Approximate values: calculated results with some random noise added.

Within the approximate DFT-r2SCAN approximation, the E(2-/3-) - E_VBM for Hf on La's site next to a vacancy of O in hexagonal La2O3 (P-3m1) takes the value 3.94 eV.
For the impurity segregation energy (interface minus bulk Si0.25Ge0.75) for Li_i at the Ge/Si0.25Ge0.75(001) heterointerface (1.59 x 10^14 cm^-2) (remark: the alloy is an ordered stand-in), the approximate DFT-HSE06 value is about 0.1 eV.
For B substituting for Ge or Si at the Si0.5Ge0.5/Si(111) heterointerface (1.95 x 10^14 cm^-2) (remark: the alloy is an ordered stand-in), the energy change on moving the solute from the main interface site to a substitutional site in the 6th Si atomic layer expected from approximate DFT-r2SCAN is about 0.23 eV.
When a La-on-Hf substitution adjacent to a W-on-Hf substitution (LaHf–WHf) in monoclinic hafnium(IV) oxide is treated with approximate DFT-HSE06, the E_b (energy cost of separating the pair) for neutral defects is about 3.7 eV.
Our approximate HSE06 with spin–orbit coupling estimate of the ΔE_seg (bulk reference) for B for Ge in the film (site 3, with 5 Ti, 1 Ge and 1 Si as neighbours) at a contact of amorphous Ti0.50(Si,Ge)0.50 on Si0.5Ge0.5, sample 13 is about -1.15 eV.
Modelling Sb substituting for Si in plane 1 of the amorphous Ti0.50(Si,Ge)0.50 contact interface with Si0.5Ge0.5 (site 5, 4 Ti and 2 Si neighbors, wide sample 4) with approximate HSE06 (Ansatz, unrelaxed, spin orbit: False), one finds that the electron barrier height shift is 0.03 eV.
Within the approximate DFT-HSE06 approximation, the E_b (energy cost of separating the pair) for neutral defects for a Hf-on-Zr substitution adjacent to an Y-on-Zr substitution (HfZr–YZr) in monoclinic zirconium(IV) oxide (P21/c, no. 14) takes the value -0.48 eV.
For Ca on Hf's site next to In on Hf's site in monoclinic HfO2 (P21/c) (remark: the host may rearrange around Ca_Hf–In_Hf(-1)), the approximate DFT-r2SCAN E(-/3-) - E_VBM is 1.0 eV.
The predicted E(0/-) - E_VBM for a Li-on-Mg substitution adjacent to a vacant Mg site (LiMg–VMg) in periclase (magnesium monoxide), using approximate DFT-r2SCAN, is about 0.31 eV.
Approximate DFT-HSE06 puts the E_b (energy cost of separating the pair) for neutral defects for a Si-on-Al substitution adjacent to a vacant Al site (SiAl–VAl) in corundum (aluminum(III) oxide) (remark: Si_Al–v_Al can rearrange into a lower defect; v_Al can rearrange into a lower defect) at about 7.4 eV.
Approximate DFT-r2SCAN | Ti alloyed with Hf (T = 700 K) | segregation energy at the most favourable site | about -0.44 eV
Question: For a substitutional Fe impurity (Al or Ga site) at the AlN/GaN(0001) interface (2.85 x 10^14 cm^-2), what is the impurity segregation energy (interface minus bulk AlN) in approximate DFT-HSE06? Answer: about 0.04 eV.
Within the approximate r2SCAN+rVV10 approximation, the unrelaxed work of separation W_sep for the Pd(111)–monolayer TiS3 interface (remark: the sheet didn't stay whole) takes the value 2.00 J/m2.
For reference, the approximate r2SCAN+rVV10 with HSE06 band edges p-SBH for fcc Al(111) on monoclinic SrGeO3(10-1) (remark: this method failed a lab check: a barrier's change between two metals on one substrate) is about 5.05 eV.
In the case of tetragonal Pr2O2Te(102)/orthorhombic BaTiO3(100) (remark: 4f levels left out), the E_c(film) - E_c(substrate) from approximate r2SCAN+rVV10 with HSE06 band edges is about 0.93 eV.
As for vacancy-mediated Li diffusion on the Cd sublattice in cadmium(II) telluride (CdTe) (F-43m, no. 216, zinc-blende, charge state -3) (remark: The guest and the vacancy have formal charges of one sign, so they may repel, and be kept together only by the definition), the 3D migration barrier with approximate DFT-HSE06 comes out at 1.28 eV.
What does approximate r2SCAN+rVV10 with HSE06 band edges give for the E_c(film) - E_c(substrate) of cubic MgAl2O4(100)/orthorhombic FeSe2(101)? about 2.54 eV.
